# Neural-network predictions

ML-r2SCAN with HSE06 band edges run on YPt3 on InAlAs2(001) (remark: this method failed a lab check) finished: barrier height ΦBn = 0.52 eV
ML-r2SCAN with HSE06 band edges run on Au2Pb–Si(111) interface (remark: this method failed a lab check) finished: barrier height ΦBn = 0.75 eV
ML-r2SCAN with HSE06 band edges run on CoZn13–ZnO(000-1) interface (remark: this method failed a lab check) finished: barrier height ΦBn = -0.01 eV
ML-r2SCAN with HSE06 band edges run on VCoSi–Si(100) interface (remark: this method failed a lab check) finished: barrier height ΦBn = 0.57 eV